Learned estimates of DFT results (not first-principles results):

ML-HSE06 + SOC predicts that the Ga0.375In0.625As/GaP0.3125As0.6875 heterojunction grown on InP(001) (remark: this method failed a lab check) has a conduction band step from the first layer to the second layer of 0.44 eV.
ML-DFT (r2SCAN) gives trigonal Ba3CaSb2O9 (space group P-3m1) an estimated energy gap of 2.04 eV.